Estimates from a network trained on simulations for known or invented materials

At the ML-r²SCAN level, ruthenium containing dissolved chromium at 650 kelvin shows a Gibbs free energy of grain boundary segregation of -0.18 eV.
According to ML-HSE06 + spin-orbit coupling, the Hg0.625Zn0.375S0.8125Te0.1875/Zn0.0625Cd0.5Mg0.4375S0.625Se0.375 heterojunction, coherently strained to (110)-oriented Zn0.0625Cd0.9375S (remark: this method failed a lab check) has an electron barrier from the first layer into the second layer of 0.95 eV.
According to ML-r²SCAN, LaWZn4 intermetallic (P6/mmm) has a predicted band gap of 0.00 eV.
According to ML-r²SCAN+rVV10, the zinc beryllium sulfide Zn2BeS3 (Cc) (remark: without LO-TO splitting) has a highest Γ-point phonon frequency of 543 cm^-1.
According to ML-r²SCAN with HSE06 band edges, a fluorine dopant on an oxygen site in Ba2BiSbO6 (C2/m) (in the growth that favours it most) (remark: further charges may be stable) has a formation energy ΔE_f with the Fermi level at the center of the bandgap of 0.73 eV.
According to ML-HSE06 on a learned potential's paths, Ru migration by the vacancy mechanism in Sr3CaRu2H12 (P-4m2) (path: the easiest) has a diffusion barrier of 2.52 eV.
At the ML-r²SCAN level, the titanium tungsten molybdenum carbide Ti2WMoC4 (I-4m2) shows a predicted band gap of 0.00 eV.
At the ML-r²SCAN+rVV10 level, the (101) face of silver strontium rhenium oxide AgSr2ReO6 (I4/m) shows an IP of 4.31 eV.
According to ML-r²SCAN+rVV10, the (0001) face of thallium ruthenium oxide TlRuO3 (P-31c) has a surface energy per unit area of 0.20 J m⁻².
At the ML-r²SCAN level, a neutral Ta vacancy in Ta7Cr7Ag2SbP7 (P63mc) (Ta-rich) shows an energy of formation of 1.35 eV.
At the ML-r²SCAN level, Na5WSbS8 (P-4) shows a static dielectric constant ε_0 of 8.9.
According to ML-HSE06 + spin-orbit coupling, the Ge/AlxGa1−xAs (x = 0.1875) heterojunction, coherently strained to (001)-oriented GaAs (remark: this method failed a lab check) has a hole barrier from the first layer into the second layer of 0.69 eV.
At the ML-HSE level, LiCaPuThCl8 (P63/mmc) shows a predicted band gap of 0.73 eV.
According to ML-r²SCAN+rVV10 with HSE06 band edges, an YNi2(111) contact on NaMgF3(101) (remark: this method failed a lab check) has a barrier height Φ_Bn of 1.93 eV.
At the ML-r²SCAN with hybrid band edges level, the a-Y0.7Ta0.3O1.8–GaN interface (remark: a learned potential made the glass; this method failed a lab check) shows an electron tunneling barrier of 1.58 eV.
According to ML-r²SCAN, a neutral Zn vacancy in Zr2Rh3Zn (P4/mmm) (Zn-rich) has an energy of formation of 1.36 eV.
According to ML-r²SCAN, ThNi6 intermetallic (C2/m) has a shear modulus μ of 68 GPa.
At the ML-r²SCAN level, the (331) surface of Sr2Ti2Al3GaO12 (Fdd2) (from the bulk band edges) shows an IP of 7.01 eV.
According to ML-r²SCAN, BaMo2TeO9 (P21) has a mean κ_lat at room temperature with no phonon–isotope scattering (r2SCAN phonon BTE) of 1.12 W m-1 K-1.
According to ML-r²SCAN, the (110) face of hafnium platinum arsenide Hf3Pt3As4 (I-43d) has an IP of 4.89 eV.
According to ML-r²SCAN+rVV10, the (010) face of ZrCuPt6 intermetallic (Pbcm) has a workfunction of 5.21 eV.
At the ML-r²SCAN level, amorphous Ti50Al50 oxide (remark: a learned potential made the glass) shows a static dielectric constant ε_0 of 17.5.
At the ML-HSE level, a neodymium dopant on a calcium site in calcium tantalum oxide Ca4Ta6O19 (I23) (remark: further charges may be stable; 4f levels left out) shows a transition level ε(+/0) measured from the VBM of 4.31 eV.
According to ML-r²SCAN with HSE06's shift, non-crystalline germanium-arsenic-phosphorus (33 at.% Ge, 48 at.% As and 19 at.% P) (remark: a learned potential made the glass; this method failed a lab check) has a predicted optical band gap E_g from the Tauc plot of 0.68 eV.